Predictions of a model fitted to DFT for known or invented materials (not first-principles results)

[ML-r2SCAN meta-GGA] RhYbGe in Pnma, No. 62: absorption of a small sphere in water (700 to 1350 nm) = 6.50 μm²/μm³
[ML-r2SCAN meta-GGA] In4RhZnGa2 in R-3m: absorption of a small sphere in water (700 to 1350 nm) = 3.07 μm²/μm³
[ML-r2SCAN meta-GGA] AgCu₂Ge₂ in P4/mbm, No. 127: absorption of a small sphere in water (700 to 1350 nm) = 3.13 μm²/μm³
[ML-r2SCAN meta-GGA] Ca3ZnIn12 in P4/mmm: absorption of a small sphere in water (700 to 1350 nm) = 1.50 μm²/μm³
[ML-r2SCAN meta-GGA] Ti₄FeNi₃Ge₄Os₄ in P4₂/mnm, No. 136: absorption of a small sphere in water (700 to 1350 nm) = 3.23 μm²/μm³
[ML-r²SCAN+rVV10] Y₂₄Ge₉As₅P₂O₁₂ in P1, No. 1: absorption of a small sphere in water (700 to 1350 nm) = 5.34 μm²/μm³
[ML-r2SCAN meta-GGA] Tl₄Os₇ThPr₂₂ in P6₃mc, No. 186: absorption of a small sphere in water (700 to 1350 nm) = 4.59 μm²/μm³
[ML-r2SCAN meta-GGA] Cu2Hf6Y in C2/m: absorption of a small sphere in water (700 to 1350 nm) = 4.82 μm²/μm³
[ML-r2SCAN meta-GGA] La2RuIr3P4 in P-4m2: absorption of a small sphere in water (700 to 1350 nm) = 5.96 μm²/μm³
[ML-r2SCAN meta-GGA] PtLi₃ in Pm3̄n, No. 223: absorption of a small sphere in water (700 to 1350 nm) = 5.97 μm²/μm³
[ML-r2SCAN meta-GGA] Fe₄MnB₂As in I4/mcm, No. 140: absorption of a small sphere in water (700 to 1350 nm) = 5.21 μm²/μm³
[ML-r2SCAN meta-GGA] Sn₃Ga₈Zn₃Na₆ in P3m1, No. 156: absorption of a small sphere in water (700 to 1350 nm) = 3.03 μm²/μm³
[ML-r2SCAN meta-GGA] Ga₂Zn₂La₂Sr in R3̄m, No. 166: absorption of a small sphere in water (700 to 1350 nm) = 3.56 μm²/μm³
[ML-r2SCAN meta-GGA] ZrNb2Sc9 in R-3m: absorption of a small sphere in water (700 to 1350 nm) = 4.91 μm²/μm³
[ML-r²SCAN+rVV10] AsS in P3̄m1, No. 164: absorption of a small sphere in water (700 to 1350 nm) = 1.54 μm²/μm³
[ML-r2SCAN meta-GGA] AuAl₄Mg in C2/m, No. 12: absorption of a small sphere in water (700 to 1350 nm) = 2.59 μm²/μm³